## orthorhombic CaSO<sub>4</sub> (100)/W (100) (Im-3m) interface, lattice match 3
ML-r2SCAN+rVV10 results
remark: this method failed a lab check
W<sub>sep</sub>: 1.17 J m⁻²

## tantalum (Ta) (Im-3m), Ti at infinite dilution
ML-DFT-r2SCAN results
heat of solution ΔH<sub>sol</sub> from the pure element: 0.30 eV

## AlLiRb<sub>2</sub>F<sub>6</sub> (Fm-3m)
ML-DFT-r2SCAN results
ΔE<sub>f</sub>: -3.44 eV atom⁻¹

## amorphous TiBaBO<sub>x</sub>N<sub>y</sub> (Ti:Ba:B = 82:11:7, O:N = 34:66)
ML-r2SCAN with HSE06's shift results
remark: a learned potential made the glass; this method failed a lab check
estimated optical band gap E<sub>g</sub> from the Tauc plot: 2.81 eV

## Sn<sub>2</sub>TeSe (R-3m), (21-31) facet
an ML model of the study of adsorption in HSE06 (starting from r2SCAN+rVV10's structures) results
E<sub>ad</sub> of S using HSE06: 0.56 eV

## Si/a-Hf<sub>0.8</sub>Y<sub>0.2</sub>O<sub>1.16</sub>N<sub>0.5</sub> interface
ML-r2SCAN with hybrid band edges results
remark: a learned potential made the glass; this method failed a lab check
conduction band offset (Hf<sub>0.8</sub>Y<sub>0.2</sub>O<sub>1.16</sub>N<sub>0.5</sub> relative to Si): 1.11 eV

## Cs5In2ReF16 (C2/c)
ML-DFT-r2SCAN results
CBM effective mass: 29 m_0

## ML WSe<sub>2</sub>/a-Zr<sub>0.9</sub>Si<sub>0.1</sub>O<sub>1.71</sub>N<sub>0.19</sub> interface
ML-r2SCAN with hybrid band edges results
remark: a learned potential made the glass; this method failed a lab check
conduction band offset (Zr<sub>0.9</sub>Si<sub>0.1</sub>O<sub>1.71</sub>N<sub>0.19</sub> relative to WSe<sub>2</sub>): 1.01 eV

## amorphous Si49Ni34Al17 oxide
ML-r2SCAN+rVV10 results
remark: a learned potential made the glass
ρ: 3.04 g/cm3

## GaAuZnS<sub>3</sub> (P1)
ML-DD-r2SCANH with spin-orbit coupling results
estimated band gap E<sub>g</sub>: 2.55 eV

## Ir<sub>6</sub>TaY (P4/mmm)
ML-DFT-r2SCAN results
ΔE<sub>f</sub>: -0.61 eV atom⁻¹

## Fe<sub>3</sub>Zr on a-Al<sub>2</sub>O<sub>3</sub>, with 7 interfacial O atoms per nm²
ML-DFT-r2SCAN results
remark: a learned potential made the glass; this method failed a lab check
effective work function of the metal on the dielectric: 4.31 eV

## YSc2Zr2N5 (R-3m)
ML-DFT-r2SCAN results
incompressibility: 224 GPa

## Ta<sub>3</sub>CaSrTl<sub>3</sub>O<sub>14</sub> (R-3m)
ML-DFT-r2SCAN results
high-frequency dielectric constant ε<sub>∞</sub> (r2SCAN): 5.61

## Nb<sub>44</sub>W<sub>56</sub> glass
ML-DFT-r2SCAN results
remark: a learned potential made the glass
formation energy E<sub>f</sub>: 0.31 eV atom⁻¹

## Sn<sub>4</sub>NiSr (Cmcm)
ML-r2SCAN+rVV10 results
ΔE<sub>f</sub>: -0.33 eV atom⁻¹

## Lu2Se3 (Ia-3), neutral Se vacancy, Se-rich
ML-r2SCAN+rVV10 results
energy of formation: 4.79 eV

## Y3Sc2Zn20CuPt (P63/m)
ML-DFT-r2SCAN results
estimated band gap E<sub>g</sub>: 0.00 eV

## BaGeF<sub>4</sub> (P4/nmm), (001) facet, from the bulk band edges
ML-r2SCAN+rVV10 results
ionization energy: 6.47 eV

## AlZr<sub>4</sub>As (P4/mcc), (110) facet
ML-DFT-r2SCAN results
vacuum work function: 3.47 eV

## CrGd<sub>3</sub>EuBaS<sub>7</sub> (Amm2)
ML-DFT-r2SCAN results
intraband plasma frequency: 0.86 eV

## Gd2W3CO14 (P21)
ML-DFT-HSE06 results
estimated band gap E<sub>g</sub>: 5.16 eV

## Co3TiS5 (P21/c)
ML-DFT-r2SCAN results
remark: without LO-TO splitting
highest Γ-point phonon frequency: 401 cm^-1

## Ga<sub>2</sub>RhLa (Cmcm), paired Ga-on-Rh and Rh-on-Ga antisites, charge: 0
ML-DFT-r2SCAN results
formation energy of a pair of neighbouring anti-site defects: 0.87 eV

## GdAgBr<sub>4</sub> (P-1), (1-11) facet
ML-DFT-r2SCAN results
ionization energy: 6.88 eV

## ZrTh<sub>3</sub>O<sub>8</sub> (Pm-3m), (321) facet, from the bulk band edges
ML-DFT-r2SCAN results
ionization energy: 6.13 eV

## ScAl3C3 (P63/mmc)
ML-DFT-r2SCAN results
CBM effective mass: 0.39 m_0

## sodium lutetium tungstate (NaLuW<sub>2</sub>O<sub>8</sub>) (I-4), (121) facet, from the bulk band edges
ML-DFT-r2SCAN results
ionization energy: 8.09 eV

## bismuth (Bi) (R-3m), Ti at infinite dilution
ML-r2SCAN+rVV10 results
heat of solution ΔH<sub>sol</sub> from the pure element: 1.36 eV

## amorphous Pd39B38W11P12
ML-DFT-r2SCAN results
remark: a learned potential made the glass; the modulus is about 15% above a fully relaxed glass's
E-modulus: 129 GPa

## Ag<sub>4</sub>Ga<sub>6</sub>Sr<sub>2</sub>Te<sub>6</sub>S<sub>7</sub> (P-3m1)
ML-rev-vdW-DF2 results
ΔE<sub>f</sub>: -0.60 eV atom⁻¹

## Ta<sub>13</sub>Sc<sub>6</sub>Hf<sub>2</sub>Li<sub>3</sub>N<sub>9</sub> (P-4)
ML-DFT-r2SCAN results
incompressibility: 180 GPa